Surrogate-model predictions

estimated r2SCAN+rVV10 gives I4/mcm CuAl2(110) on P-3m1 CaCd2Sb2(0001) (remark: this method failed a lab check: work of separation) a work of separation of 1.51 J/m².